Learned estimates of DFT results for known or invented materials

ML-DFT-r2SCAN run on Ca2GaLiSi2 (space group Pmc21) finished: shear modulus = 41.6 GPa
ML-r2SCAN+rVV10 run on NaLaGe2Te2O12 (space group P312) finished: estimated band gap = 3.93 eV
ML-r2SCAN, without spin-orbit coupling, over all directions run on Hf2Mg5S10Zr3 (space group Cc) finished: electron effective mass = 0.66 electron masses
ML-r2SCAN+rVV10 run on C5H12F2Bi4OZn (space group P-1) finished: electron effective mass = 0.78 electron masses
ML-DFT-r2SCAN run on V12Cr9NiAg2 (space group R-3m), (01-18) surface finished: surface energy = 2.31 J/m²
an ML model of the study of adsorption in HSE06+D4 (starting from r2SCAN+rVV10's structures) run on CsCu2Te2 (space group I4/mmm), (213) slab finished: adsorption energy of O by HSE06+D4 = 1.73 eV
ML-r2SCAN+rVV10 with HSE06 band edges run on 1L WSe2/Fe (110) interface (remark: this method failed a lab check) finished: electron barrier = 0.79 eV
ML-r2SCAN+rVV10 with HSE06 band edges run on Y2Si2O7 (110) (thortveitite type) covered by Cr (110) finished: electron barrier = 1.89 eV
ML-DFT-r2SCAN run on Li6Mg3SiTe12Zr2 (space group I-4) finished: shear modulus = 8.6 GPa
ML-HSE06+SOC run on In0.5Ga0.5As0.1875P0.8125/Ga0.1875Al0.8125As heterojunction, (110) orientation, at the in-plane lattice constant of GaAs (remark: this method failed a lab check) finished: electron barrier from the first layer into the second = 0.11 eV
ML-r2SCAN with HSE06 band edges run on BeTe (001) contacted by V2AlC (remark: this method failed a lab check) finished: electron barrier = 1.84 eV
ML-HSE06+SOC run on Al0.5625In0.4375As/GaSb0.125As0.875 heterojunction, (001) orientation, at the in-plane lattice constant of InAs0.8125Sb0.1875 (remark: this method failed a lab check) finished: hole barrier from the first layer into the second = -0.51 eV
ML-DFT-r2SCAN run on AlBO6Sc2 (space group C2) finished: formation energy = -3.36 eV per atom
ML-DFT-r2SCAN run on Cd2SeTe (001) contacted by Ba finished: interface energy = -4.20 J/m²
ML-r2SCAN+rVV10 run on C6H5O4F3 (space group P21/c) finished: shear modulus = 7.2 GPa
ML-DFT-r2SCAN run on Ag2O2Pd (space group Immm), (013) slab, from the bulk band edges finished: ionization energy = 5.44 eV
ML-DFT-r2SCAN run on F12NbRb4V (space group I-4) (remark: without LO-TO splitting) finished: highest zone-center phonon = 631 cm⁻¹
ML-r2SCAN+rVV10 run on P6/mmm TiB2 (0001)/Pnma Ir2Si (100) stack, coincidence cell 2 (remark: this method failed a lab check) finished: work of separation = 6.04 J/m²
ML-DFT-HSE06 run on ZrCrIn5 (space group P4/mmm) finished: estimated band gap = 0.00 eV
ML-r2SCAN+rVV10 with HSE06 band edges run on I-42m Cu2HgSiTe4 (110)/Fm-3m PbSe (110) interface finished: valence offset (film less substrate) = 0.04 eV
ML-DFT-r2SCAN run on amorphous 76.5SiO2–14.2Ta2O5–9.3Sc2O3 (mol%) (remark: a learned potential made the glass) finished: formation energy = -3.02 eV/atom
ML-DFT-r2SCAN run on Zr3TiN5 (space group Cm) finished: estimated band gap = 0.00 eV
ML-r2SCAN+rVV10 with HSE06 band edges run on AgAsIn2S2 (space group I-4m2), tin-on-indium substitution (remark: further charges may be stable) finished: transition level above valence band (+1/0) = 0.76 eV
ML-r2SCAN+rVV10 run on TaC (001) (rock salt type) covered by Zr (0001) (remark: this method failed a lab check) finished: work of separation = 3.61 J/m²
ML-DFT-r2SCAN run on Ba2Cu(PO4)2 (space group C2/m) finished: electron effective mass = 12.9 electron masses
ML-HSE06+SOC run on Si0.75Ge0.25/Si0.59375Ge0.3125Sn0.09375 on Ge(110) (remark: this method failed a lab check) finished: electron barrier from the first layer into the second = 0.14 eV
an ML model of a learned potential run on amorphous 97.4SiO2–2.6Y2O3 (mol%) finished: density = 2.30 g/cm³
ML-r2SCAN+rVV10 run on I41/amd HfSiO4 (101)/Fd-3m Ge (111) stack (remark: this method failed a lab check) finished: work of separation = 0.87 J/m²
ML-HSE06+SOC run on InAs/In0.1875Al0.8125As0.3125Sb0.6875 heterojunction, (001) orientation, at the in-plane lattice constant of InP (remark: this method failed a lab check) finished: electron barrier from the first layer into the second = 1.10 eV
ML-DFT-r2SCAN run on Ag2AuRhS4 (space group Pbam) finished: electron effective mass = 0.40 electron masses
ML-DFT-r2SCAN run on ZnO (10-10) contacted by YGa6 finished: interface energy = -0.65 J/m²
ML-DFT-r2SCAN run on InMn2Sc2 (space group P1) finished: plasma frequency = 1.64 eV